## rhombohedral CaPdF6(01-12)/tetragonal BaTiO3(210) heterojunction
ML-r²SCAN+rVV10 with HSE06 band edges results
VBM of CaPdF6 relative to BaTiO3: -2.71 eV

## orthorhombic LaFeO3(100)/rhombohedral AlF3(10-14) heterojunction
ML-r²SCAN+rVV10 with HSE06 band edges results
VBM of LaFeO3 relative to AlF3: 3.84 eV

## hexagonal MoS2(0001)/rock-salt LiF(100) heterojunction
ML-r²SCAN+rVV10 with HSE06 band edges results
VBM of MoS2 relative to LiF: 3.86 eV

## α-CdP2(010)/hexagonal CdS(0001)A heterojunction, lattice match 2
ML-r²SCAN+rVV10 with HSE06 band edges results
VBM of CdP2 relative to CdS: 1.03 eV

## cubic Ba2MgWO6(100)/cubic BaSnO3(110) heterojunction
ML-r²SCAN+rVV10 with HSE06 band edges results
VBM of Ba2MgWO6 relative to BaSnO3: 0.26 eV

## P42/mnm ZnF2(100) on Pnma CaTiO3(100)
ML-r²SCAN+rVV10 with HSE06 band edges results
VBM of ZnF2 relative to CaTiO3: -1.52 eV

## C2/m Ga2O3(100) on P4/nmm PrSF(001)
ML-r²SCAN+rVV10 with HSE06 band edges results
remark: 4f levels left out
VBM of Ga2O3 relative to PrSF: -0.94 eV

## tetragonal MgF2(110)/orthorhombic Sr2Si(100) heterojunction
ML-r²SCAN+rVV10 with HSE06 band edges results
VBM of MgF2 relative to Sr2Si: -7.25 eV

## R-3m Sr2NBr(0001) on R3m InSe(0001)
ML-r²SCAN+rVV10 with HSE06 band edges results
VBM of Sr2NBr relative to InSe: -0.21 eV

## orthorhombic CoAsS(010)/monoclinic Nb2O5(100) heterojunction
ML-r²SCAN+rVV10 with HSE06 band edges results
VBM of CoAsS relative to Nb2O5: 2.40 eV

## Pnma SrHfO3(001) on I-42d CdSnP2(110)
ML-r²SCAN+rVV10 with HSE06 band edges results
VBM of SrHfO3 relative to CdSnP2: -2.85 eV

## cubic Li2Se(110)/rock-salt LiF(100) heterojunction
ML-r²SCAN+rVV10 with HSE06 band edges results
VBM of Li2Se relative to LiF: 5.03 eV

## orthorhombic Cs2S3(010)/cubic CrN(100) heterojunction
ML-r²SCAN+rVV10 with HSE06 band edges results
VBM of Cs2S3 relative to CrN: -0.83 eV

## cubic AgBr(100)/monoclinic Ba3As14(001) heterojunction
ML-r²SCAN+rVV10 with HSE06 band edges results
VBM of AgBr relative to Ba3As14: -0.02 eV

## rhombohedral BaSiF6(10-10)/rhombohedral Bi2GeTe4(0001) heterojunction
ML-r²SCAN+rVV10 with HSE06 band edges results
VBM of BaSiF6 relative to Bi2GeTe4: -5.39 eV

## P63/mmc BaNiO3(11-20) on F-43m GaAs(110), fit 2
ML-r²SCAN+rVV10 with HSE06 band edges results
VBM of BaNiO3 relative to GaAs: -2.67 eV